## KH(100) (Fm-3m) contacted by CuAl<sub>2</sub>(101) (I4/mcm)
ML-r2SCAN+rVV10 with HSE06 band edges results
remark: this method failed a lab check
n-type Schottky barrier height: 1.51 eV

## C(100) (Fd-3m) contacted by ZrH<sub>2</sub>(101) (I4/mmm), fit 3
ML-r2SCAN+rVV10 with HSE06 band edges results
remark: this method failed a lab check
n-type Schottky barrier height: 4.40 eV

## AlP(110) (F-43m) contacted by Pt(100) (Fm-3m)
ML-r2SCAN+rVV10 with HSE06 band edges results
remark: this method failed a lab check
n-type Schottky barrier height: 0.82 eV

## AlN(0001)A (P6<sub>3</sub>mc) contacted by Nb<sub>3</sub>Sn(111) (Pm-3n)
ML-r2SCAN+rVV10 with HSE06 band edges results
remark: this method failed a lab check
n-type Schottky barrier height: 2.61 eV

## Sr<sub>3</sub>Ti<sub>2</sub>O<sub>7</sub>(001) (I4/mmm) contacted by NbGa<sub>3</sub>(001) (I4/mmm)
ML-r2SCAN+rVV10 with HSE06 band edges results
remark: this method failed a lab check
n-type Schottky barrier height: 0.09 eV

## P63/mmc Zr(10-11) on P-4m2 AlInAs2(100) [zincblende (110)]
ML-r2SCAN+rVV10 with HSE06 band edges results
remark: this method failed a lab check
n-type Schottky barrier height: 0.47 eV

## GaGeTe(0001) (R-3m) contacted by LaGa<sub>2</sub>(0001) (P6/mmm)
ML-r2SCAN+rVV10 with HSE06 band edges results
remark: this method failed a lab check
n-type Schottky barrier height: 0.40 eV

## SrF<sub>2</sub>(110) (Fm-3m) contacted by PtTe(0001) (R-3m), fit 3
ML-r2SCAN+rVV10 with HSE06 band edges results
remark: this method failed a lab check
n-type Schottky barrier height: 5.01 eV